All results below come from a machine-learned surrogate that estimates what the named method would give; none is a calculation or measurement. Some random noise has been added.

The ML-HSE association energy (positive = bound) for neutral defects for Co on Ga's site next to Si on N's site in wurtzite GaN (P63mc) is 2.6 eV.
Going by ML-HSE, the binding energy (positive if they attract) (between neutral defects) for the vacancy-chlorine pair (V(Ti)–Cl(i)) in tetragonal TiSrO3 (I4/mcm) should be about 3.98 eV.
Applied to the vacancy–bismuth complex (v(Ca)–Bi(Ca)) in cubic calcium fluoride, ML-HSE gives the binding energy (positive if they attract) (between neutral defects) as 5.5 eV.
Result for a nearest-neighbor O_i–W_i pair in CdTe, ML-HSE level, binding energy of the complex for neutral defects (positive if bound): 4.13 eV.
